# Approximate values from a learned model (not simulated directly)

ML-DFT (r2SCAN) predicts that the point defect V_Ge⁰ in GeW17Se36 (P-6m2) (Ge-rich) has a formation energy of 0.95 eV.
ML-DFT (r2SCAN) predicts that the point defect V_O⁰ in Ra2AlNbO6 (Fm-3m) (O-rich) has a formation energy of 6.48 eV.
ML-r2SCAN+rVV10 predicts that the point defect V_S⁰ in C12H8ZnN8S2 (P-1) (S-rich) has a formation energy of 1.04 eV.
ML-DFT (r2SCAN) predicts that the point defect V_Ge⁰ in SnGe2O5 (Cmmm) (Ge-rich) has a formation energy of 1.31 eV.
ML-r2SCAN+rVV10 predicts that the point defect V_Te⁰ in CsMo3Te3 (P63/m) (Te-rich) has a formation energy of 2.92 eV.
ML-r2SCAN+rVV10 gives a neutral S vacancy in Ba5Zn9Ni4S20 (P-1) (S-rich) a formation energy of 0.84 eV.
ML-DFT (r2SCAN) gives a neutral B vacancy in BaRh2B2 (Fddd) (B-rich) a formation energy of 1.82 eV.
ML-hybrid DFT (HSE06) predicts that the point defect V_O⁰ in Cr2O3 (R-3) (O-rich) has a formation energy of 5.33 eV.
ML-DFT (r2SCAN) predicts that a neutral Ge vacancy in Ca3Al3SbGe2O14 (P321) (Ge-rich) has a formation energy of 9.74 eV.
ML-DFT (r2SCAN) predicts that the point defect V_Ni⁰ in NiGaSn (I4/mmm) (Ni-rich) has a formation energy of 0.91 eV.
ML-DFT (r2SCAN) predicts that the point defect V_La⁰ in Ga3LaN4 (Cm) (La-rich) has a formation energy of 6.83 eV.
ML-DFT (r2SCAN) predicts that a neutral B vacancy in Zr5Sn3B (P63/mcm) (B-rich) has a formation energy of 1.00 eV.
ML-r2SCAN+rVV10 predicts that the point defect V_Te⁰ in TaTe2 (R3m) (Te-rich) has a formation energy of 2.60 eV.
ML-DFT (r2SCAN) predicts that the point defect V_Hf⁰ in SrMgHfO4 (Pnma) (Hf-rich) has a formation energy of 15.85 eV.
ML-DFT (r2SCAN) predicts that a neutral Ge vacancy in La7Ge2S2 (Imm2) (Ge-rich) has a formation energy of 2.93 eV.
ML-r2SCAN+rVV10 gives a neutral Nb vacancy in Nd4NbN3 (Cmmm) (Nb-rich) a formation energy of 2.24 eV.